Calculated results with some random noise added

Task: estimate the approximate HSE06 result for the first-neighbour pair formed by an extra Fe atom between lattice sites and one In atom in place of a host Si atom in diamond cubic Si (space group Fd-3m).
Answer: binding energy in the neutral charge state 1.37 eV

Q: What does approximate HSE06 give for a complex of N at an O site and a Mg vacancy in MgO (space group Fm-3m) (remark: N_O–v_Mg(+5) may not be converged; N_O–v_Mg can rearrange into a lower defect; N_O(+4) may not be converged)?
A: The pair binding energy for a Fermi level at the valence band's top is 5.52 eV.

Task: estimate the approximate r2SCAN result for the +3 state of F(N) diffusing via V(N) in BN (space group P63/mmc) (hexagonal) (remark: r2SCAN's barrier changed by -0.39 eV from the smaller supercell to the larger, so it may not be converged in the cell's size; The guest and the vacancy have formal charges of one sign, so they may repel, and be kept together only by the definition; At the highest saddle the closed shell isn't the lowest electronic state).
Answer: migration barrier (in all three dimensions) 4.46 eV

Q: What does approximate HSE06 give for P on Si's site next to a vacancy of C in 4H-SiC?
A: The transition level above valence band (+3/+2) is 0.79 eV.

Q: What does approximate HSE06 give for the H_i defect immediately neighbouring Cl occupying one O site in monoclinic ZrO2?
A: The (0/-1) level measured from the valence band maximum is 5.45 eV.

Task: estimate the approximate r2SCAN result for Mn_int^+3 in monoclinic HfO2 (unpaired electrons: 4).
Answer: long-range migration barrier (within the (1 0 0) plane) 3.34 eV

Task: estimate the approximate HSE06 result for the Al_Zr-V_O complex in HfZrO4 (space group Pc) (an ordered alloy).
Answer: binding energy (attraction positive) for Al_Zr(-1) + v_O(+2) → Al_Zr–v_O(+1) 1.09 eV

Q: What does approximate HSE06 give for a vacancy of Al next to interstitial H in theta-Al2O3 (space group C2/m) (remark: v_Al–H_i(-4) may not be converged)?
A: The ε(-2/-4) above the valence band maximum is 6.2 eV.

Task: estimate the approximate r2SCAN result for C_int in Rh (space group Fm-3m) (fcc).
Answer: long-range migration barrier (in all three dimensions) 1.78 eV

Q: What does approximate HSE06 give for the As_N-C_Ga pair in wurtzite GaN (space group P63mc) (remark: As_N–C_Ga(+1) can rearrange into a lower defect; As_N–C_Ga can rearrange into a lower defect)?
A: The energy gain upon As_N(0) + C_Ga(+1) → As_N–C_Ga(+1) is 1.12 eV.

Q: What does approximate HSE06 give for one As atom in place of a host Si atom and an extra O atom between lattice sites on neighbouring sites in α-quartz SiO2?
A: The (+1/0) level measured from the valence band maximum is 1.69 eV.

Q: What does approximate HSE06 give for the B_Ge-F_i complex in zinc-blende SiGe (an ordered alloy) (remark: B_Ge–F_i(0) can rearrange into a lower defect; B_Ge–F_i can rearrange into a lower defect; F_i can rearrange into a lower defect)?
A: The binding energy (positive if they attract) (between neutral defects) is 1.13 eV.

Q: What does approximate HSE06 give for Cl at a site normally held by Se immediately neighbouring a single Cl atom replacing Se in bulk 2H-WSe2?
A: The binding energy in the neutral charge state is 0.65 eV.

Task: estimate the approximate HSE06 result for the 1NN complex of Be occupying one C site with N on the C sublattice in cubic diamond (C).
Answer: pair binding energy (Be_C(-2) + N_C(+1) → Be_C–N_C(-1)) 4.8 eV

Q: What does approximate HSE06 give for titanium in place of one silicon atom beside substitutional silicon on the nitrogen sublattice in β-Si3N4 (remark: some electrons of Si_N–Ti_Si(-3) may be the host's own; some electrons of Si_N–Ti_Si(-4) may be the host's own; Si_N–Ti_Si(-4) may not be converged)?
A: The ε(-3/-4) − E_V is 5.64 eV.

Task: estimate the approximate HSE06 result for a vacant Ga site immediately neighbouring W substituting for In in InGaZnO4 (space group P2/m) (an ordered alloy) (remark: W_In–v_Ga(0) can rearrange into a lower defect; W_In–v_Ga can rearrange into a lower defect; W_In(+3) may not be converged; v_Ga can rearrange into a lower defect).
Answer: complex binding energy for total charge 0 3.03 eV

Task: estimate the approximate HSE06 result for the C_O-Ca_Ga complex in β-Ga2O3 (remark: the host may rearrange around C_O–Ca_Ga(+3); C_O–Ca_Ga(+3) may not be converged; the host may rearrange around C_O–Ca_Ga(+1)).
Answer: transition level above valence band (+3/+1) 2.6 eV

Task: estimate the approximate HSE06 result for interstitial N in wurtzite AlN.
Answer: ε(+2/+1) above the valence band maximum 0.76 eV

Q: What does approximate HSE06 give for the Zn_Ga-V_Ga pair in zinc-blende GaP (space group F-43m) (remark: the host may rearrange around Zn_Ga–v_Ga(-2); Zn_Ga–v_Ga can rearrange into a lower defect; v_Ga can rearrange into a lower defect)?
A: The complex binding energy for total charge -2 is 0.13 eV.

Task: estimate the approximate r2SCAN result for mobile interstitial La in charge state +3 in ZnS (space group F-43m) (zinc-blende).
Answer: migration enthalpy (in all three dimensions) 0.48 eV

Q: What does approximate HSE06 give for interstitial Co [+1] in cuprite Cu2O (unpaired electrons: 2) (remark: The search reached its limit of time before it had tried every likely hop, so a lower path is likelier than usual)?
A: The energy barrier for diffusion (excluding formation) (in all three dimensions) is 0.45 eV.

Q: What does approximate r2SCAN give for B migration by the interstitial mechanism in Ta (space group Im-3m) (bcc)?
A: The activation energy for migration (in all three dimensions) is 0.99 eV.

Q: What does approximate HSE06 give for Ta on the Mo sublattice in the first coordination shell of a vacancy on the S sublattice in bulk 2H-MoS2?
A: The binding energy of the -1 complex is 0.41 eV.

Q: What does approximate r2SCAN give for migration of interstitial potassium in HfSiO4 (space group I41/amd) (zircon-type, charge +1)?
A: The activation energy for migration (along [0 0 1]) is 0.17 eV.

Task: estimate the approximate r2SCAN result for S migration by the interstitial mechanism in Y2O3 (space group Ia-3) (bixbyite, charge -2) (remark: In r2SCAN a form with the displaced host atom further from the guest, or the host further rearranged, lies up to 1.1 eV below the lowest compact form).
Answer: migration barrier (in all three dimensions) 2.01 eV

Task: estimate the approximate HSE06 result for a complex of a missing zinc atom and a hydrogen interstitial in B4 ZnO.
Answer: binding energy (positive if they attract) (v_Zn(-1) + H_i(+1) → v_Zn–H_i(0)) 2.31 eV